Estimates from a network trained on simulations for possibly hypothetical materials (not simulated directly).

We ran ML-r2SCAN+rVV10 on C2/c GdNbO4(010) on I4/mmm VNi3(101) (remark: this method failed a lab check) and found that its ideal work of separation (W_sep) is 2.45 J/m².
When Ti2AlN(0001)/lanthanum oxyorthosilicate (10-1) is calculated with ML-r2SCAN+rVV10 (remark: this method failed a lab check), the ideal work of separation (W_sep) is 1.70 J/m².
When Fm-3m Cu(100) on P4/mbm V3B2(201) is calculated with ML-r2SCAN+rVV10 (remark: this method failed a lab check), the ideal work of separation (W_sep) is 3.96 J/m².
We ran ML-r2SCAN+rVV10 on lithium(110)/gallium phosphide (110) (remark: this method failed a lab check) and found that its ideal work of separation (W_sep) is 1.75 J/m².
When titanium cobalt antimonide (110)/barium stannate (110), coincidence cell 4 is calculated with ML-r2SCAN+rVV10 (remark: this method failed a lab check), the ideal work of separation (W_sep) is 2.67 J/m².
We ran ML-r2SCAN+rVV10 on magnesium fluoride (100)/YGa2(0001) (remark: this method failed a lab check) and found that its ideal work of separation (W_sep) is 1.24 J/m².
We ran ML-r2SCAN+rVV10 on gadolinium tantalate (11-1)/zinc telluride (110), coincidence cell 2 (remark: this method failed a lab check) and found that its ideal work of separation (W_sep) is 0.38 J/m².
We ran ML-r2SCAN+rVV10 on BaMg2Sb2(0001)/tetragonal hafnium oxide (001) (remark: this method failed a lab check) and found that its ideal work of separation (W_sep) is 0.84 J/m².
We ran ML-r2SCAN+rVV10 on ditungsten carbide (101)/hexagonal molybdenum ditelluride (0001) (remark: this method failed a lab check) and found that its ideal work of separation (W_sep) is 1.51 J/m².
We ran ML-r2SCAN+rVV10 on rubidium bromide (100)/CuAu(101) (remark: this method failed a lab check) and found that its ideal work of separation (W_sep) is 0.49 J/m².
When Fm-3m PbTe(100) on Fm-3m BaO(100) is calculated with ML-r2SCAN+rVV10 (remark: this method failed a lab check), the ideal work of separation (W_sep) is 0.52 J/m².
When copper aluminum disulfide (110)/beryllium oxide (0001)B, coincidence cell 3 is calculated with ML-r2SCAN+rVV10 (remark: this method failed a lab check), the ideal work of separation (W_sep) is 0.97 J/m².
We ran ML-r2SCAN+rVV10 on molybdenum diboride (10-14)/nickel bromide (0001) (remark: this method failed a lab check) and found that its ideal work of separation (W_sep) is 0.47 J/m².
When Fe3Al2Si4(010)/germanium(100), coincidence cell 2 is calculated with ML-r2SCAN+rVV10 (remark: this method failed a lab check), the ideal work of separation (W_sep) is 2.35 J/m².
We ran ML-r2SCAN+rVV10 on P63mc AlN(10-10) on Fm-3m Au(100) (remark: this method failed a lab check) and found that its ideal work of separation (W_sep) is 1.88 J/m².
We ran ML-r2SCAN+rVV10 on niobium pentoxide (111)/copper gallium diselenide (101) (remark: this method failed a lab check) and found that its ideal work of separation (W_sep) is 0.60 J/m².
When Ta5Ge3(110)/TaRu(101) is calculated with ML-r2SCAN+rVV10 (remark: this method failed a lab check), the ideal work of separation (W_sep) is 4.68 J/m².
We ran ML-r2SCAN+rVV10 on Cs2P3(100)/cadmium(10-10) (remark: this method failed a lab check) and found that its ideal work of separation (W_sep) is 0.44 J/m².
When gallium phosphide (110)/CaMg2Bi2(0001) is calculated with ML-r2SCAN+rVV10 (remark: this method failed a lab check), the ideal work of separation (W_sep) is 0.65 J/m².
When ditantalum boride (001)/gallium arsenide (110) is calculated with ML-r2SCAN+rVV10 (remark: this method failed a lab check), the ideal work of separation (W_sep) is 2.93 J/m².
We ran ML-r2SCAN+rVV10 on hexagonal cadmium selenide (10-10)/chromium disilicide (10-10) (remark: this method failed a lab check) and found that its ideal work of separation (W_sep) is 1.49 J/m².
When gadolinium antimonide (100)/InGaN2(010) [wurtzite (10-10)] is calculated with ML-r2SCAN+rVV10 (remark: this method failed a lab check), the ideal work of separation (W_sep) is 1.47 J/m².
When P42/mnm RuO2(100) on C2/m In2O3(100) is calculated with ML-r2SCAN+rVV10 (remark: this method failed a lab check), the ideal work of separation (W_sep) is 0.93 J/m².
We ran ML-r2SCAN+rVV10 on lanthanum borate (101)/TiTc(110) (remark: this method failed a lab check) and found that its ideal work of separation (W_sep) is 1.58 J/m².
When Ca3SiO(001)/SrMg2As2(0001) is calculated with ML-r2SCAN+rVV10 (remark: this method failed a lab check), the ideal work of separation (W_sep) is 1.01 J/m².
We ran ML-r2SCAN+rVV10 on Cmcm ZrSi2(001) on Cmcm MgTi2O5(001) (remark: this method failed a lab check) and found that its ideal work of separation (W_sep) is 1.20 J/m².
We ran ML-r2SCAN+rVV10 on cesium auride (110)/AlGaN2(100) [wurtzite (11-20)] (remark: this method failed a lab check) and found that its ideal work of separation (W_sep) is 0.77 J/m².
When KHgF3(110)/lanthanum scandate (100) is calculated with ML-r2SCAN+rVV10 (remark: this method failed a lab check), the ideal work of separation (W_sep) is 1.98 J/m².
We ran ML-r2SCAN+rVV10 on R-3m Ti5Al2C3(0001) on P63/mmc MoTe2(0001) (remark: this method failed a lab check) and found that its ideal work of separation (W_sep) is 1.85 J/m².
We ran ML-r2SCAN+rVV10 on ruthenium aluminide (100)/Ti2GaC(0001) (remark: this method failed a lab check) and found that its ideal work of separation (W_sep) is 6.17 J/m².
We ran ML-r2SCAN+rVV10 on potassium antimonide (10-10)/KPrO2(10-14) (remark: this method failed a lab check) and found that its ideal work of separation (W_sep) is 0.33 J/m².
When platinum(111)/rubidium selenide (111) is calculated with ML-r2SCAN+rVV10 (remark: this method failed a lab check), the ideal work of separation (W_sep) is 0.83 J/m².